Neural-network predictions for known or invented materials (not first-principles results).

[ML-r2SCAN+rVV10] BaAuCuTe3 [P4cc]: mass per unit volume = 7.43 g cm⁻³
[ML-r2SCAN+rVV10] amorphous Ag87Zr8Zn5 oxide (remark: a learned potential made the glass): bond length averaged over all bonds = 2.422 Å
[ML-r2SCAN+U] CaMn2O4 [Pbcn]: band gap pressure coefficient = -2 meV/GPa
[ML-r²SCAN] Ti2Ge4Pt [C2/m]: lowest unscreened intraband plasma energy over electric-field directions = 2.58 eV
[ML-r²SCAN] MgZn4Fe3S8 [C2]: c-axis electron effective mass = 5.1 m₀
[ML-r²SCAN] MnOs4 [P6/mmm]: imaginary dielectric function ε2 (interband only) at 5 eV = 12.6
[ML-r²SCAN] BaAg5Zn2 [Immm]: imaginary dielectric function ε2 (interband only) at 3 eV = 3.20
[ML-r²SCAN] Cs3Ba3ZrCoAs4 [F-43m]: optical birefringence = 0.035